Predictions of a model fitted to DFT for materials that may not exist (not simulated directly)

Calculations on Ca3Zn2Fe(SiO3)6 [#2] with ML-r2SCAN+U and HSE06 yield a birefringence δ of 0.030.
With ML-r2SCAN+rVV10, we obtain for Y4Sb2AsTe [#10] an imaginary dielectric function ε_2 (interband only) at 0.75 eV of 0.67.